* GaN–a-Sn<sub>0.8</sub>La<sub>0.2</sub>O<sub>1.9</sub> interface: ML-r2SCAN with hybrid band edges (remark: a learned potential made the glass; this method failed a lab check) electron barrier -0.73 eV
* interface of In<sub>0.5</sub>Ga<sub>0.5</sub>As with InAs<sub>0.125</sub>P<sub>0.875</sub> on In<sub>0.5</sub>Al<sub>0.5</sub>As(110): ML-HSE06 + spin-orbit coupling (remark: this method failed a lab check) hole barrier from the first layer into the second 0.34 eV
* Y12Mg6Zn3Ru2W in P4/mmm: ML-r²SCAN plasma frequency 2.60 eV
* RuSb/AlGaSb<sub>2</sub>(110) Schottky contact: ML-r²SCAN interface energy 0.42 J/m²
* non-crystalline HfO<sub>2</sub>-WO<sub>3</sub>-Y<sub>2</sub>O<sub>3</sub>-In<sub>2</sub>O<sub>3</sub> (molar ratio 59.3:34.9:3.2:2.6): ML-r²SCAN (remark: a learned potential made the glass) static dielectric constant 14.9
* UPt<sub>3</sub>(0001) slab in P6<sub>3</sub>/mmc: ML-RPBE adsorption energy of CO by RPBE -0.71 eV
* PdInF<sub>5</sub> in C2/c: ML-r²SCAN hole mass 3.7 m_e
* Hf<sub>3</sub>AlN(001)/cubic ZnS(110) interface: ML-r2SCAN+rVV10 with HSE06 band edges (remark: this method failed a lab check) electron barrier 0.92 eV